{"formula": "orthorhombic InYO3(121)", "xc": "ML-r²SCAN", "surface energy [J/m^2]": 1.3}